# A fitted model's guesses for materials that may not exist

1. P42/mnm SnO2(110) on Pm-3m RbMnF3(100): ML-r2SCAN+rVV10 with HSE06 band edges valence band lineup (SnO2 measured from RbMnF3) -0.83 eV
2. melt-quenched amorphous Sc0.46Si0.45Mg0.09O0.966N0.476: an ML model of a learned potential ρ 3.26 g/cm^3